# Machine-learning estimates for materials that may not exist (not first-principles results)

With ML-HSE06 with spin–orbit coupling, we obtain for Ge/GaP0.625Sb0.375 on Zn0.4375Cd0.5625S(001) (remark: this method failed a lab check) a valence-band edge of Ge above that of GaP0.625Sb0.375 of 0.3 eV.
With ML-HSE06 with spin–orbit coupling, we obtain for the In0.4375Ga0.5625As0.1875P0.8125–InxAl1−xP (x = 0.875) heterointerface, coherently strained to (001)-oriented InP (remark: this method failed a lab check) a valence-band edge of In0.4375Ga0.5625As0.1875P0.8125 above that of In0.875Al0.125P of 0.3 eV.
With ML-HSE06 with spin–orbit coupling, we obtain for In0.25Al0.125Ga0.625N/In0.125Al0.3125Ga0.5625N on ZnO(0001) (remark: this method failed a lab check) a valence-band edge of In0.25Al0.125Ga0.625N above that of In0.125Al0.3125Ga0.5625N of 0.2 eV.
Calculations on Zn0.4375Mg0.5625S0.0625Se0.9375/In0.3125Al0.6875As0.5625Sb0.4375 on GaAs(110) with ML-HSE06 with spin–orbit coupling (remark: this method failed a lab check) yield a valence-band edge of Zn0.4375Mg0.5625S0.0625Se0.9375 above that of In0.3125Al0.6875As0.5625Sb0.4375 of -2.0 eV.
Calculations on the In0.6875Ga0.3125As0.875Sb0.125–gallium antimonide heterointerface, coherently strained to (001)-oriented In0.9375Ga0.0625As with ML-HSE06 with spin–orbit coupling (remark: this method failed a lab check) yield a valence-band edge of In0.6875Ga0.3125As0.875Sb0.125 above that of GaSb of -0.4 eV.
Calculations on the InxGa1−xAs (x = 0.3125)–Si1−xGex (x = 0.75) heterointerface, coherently strained to (110)-oriented GaAs with ML-HSE06 with spin–orbit coupling (remark: this method failed a lab check) yield a valence-band edge of In0.3125Ga0.6875As above that of Si0.25Ge0.75 of -0.2 eV.
Calculations on the ZnxCd1−xSe (x = 0.6875)–InxAl1−xAs (x = 0.6875) heterointerface, coherently strained to (110)-oriented Ge with ML-HSE06 with spin–orbit coupling (remark: this method failed a lab check) yield a valence-band edge of Zn0.6875Cd0.3125Se above that of In0.6875Al0.3125As of -0.9 eV.
Calculations on the GaAs0.75P0.1875Sb0.0625–zinc telluride heterointerface, coherently strained to (001)-oriented In0.1875Al0.8125P with ML-HSE06 with spin–orbit coupling (remark: this method failed a lab check) yield a valence-band edge of GaAs0.75P0.1875Sb0.0625 above that of ZnTe of -0.3 eV.